# Approximate values from a learned model (not first-principles results)

With ML-r2SCAN+rVV10, we obtain for Ca(001) on Mo2N(101) (anti-anatase type) (remark: this method failed a lab check) a separation work of 2.19 J/m^2. Calculations on Ir(001) on Ti-terminated Ti2SnC(0001) (211 MAX type) with ML-r2SCAN+rVV10 (remark: this method failed a lab check) yield a separation work of 6.56 J/m^2. Calculations on RuAl(110) on SiO2(001) (α-cristobalite structure) with ML-r2SCAN+rVV10 (remark: this method failed a lab check) yield a separation work of 2.06 J/m^2. Calculations on Ir(111) on TaN-terminated Ta2N(11−21) (ε-Fe2N type) with ML-r2SCAN+rVV10 (remark: this method failed a lab check) yield a separation work of 5.25 J/m^2. With ML-r2SCAN+rVV10, we obtain for RuAl(110) on MoN(10−11) (δ-MoN structure) (remark: this method failed a lab check) a separation work of 3.81 J/m^2. With ML-r2SCAN+rVV10, we obtain for K(110) on ThO2(111) (fluorite structure) (remark: this method failed a lab check) a separation work of 0.27 J/m^2. Calculations on Nb(110) on NbC(001) (rock salt type) with ML-r2SCAN+rVV10 (remark: this method failed a lab check) yield a separation work of 3.73 J/m^2. Calculations on V(110) on TaSi2(10−11) (C40 type) with ML-r2SCAN+rVV10 (remark: this method failed a lab check) yield a separation work of 4.49 J/m^2. With ML-r2SCAN+rVV10, we obtain for Au(001) on KCl(110) (rock salt type) (remark: this method failed a lab check) a separation work of 0.45 J/m^2. Calculations on Na(110) on MgAl2O4(001) (spinel structure) with ML-r2SCAN+rVV10 (remark: this method failed a lab check) yield a separation work of 0.39 J/m^2. Calculations on Cu(111) on Zr-terminated SrZrO3(010) (orthorhombic perovskite type) with ML-r2SCAN+rVV10 (remark: this method failed a lab check) yield a separation work of 1.14 J/m^2. Calculations on Pt(001) on Si-ended W5Si3(110) (W5Si3 structure) with ML-r2SCAN+rVV10 (remark: this method failed a lab check) yield a separation work of 4.58 J/m^2.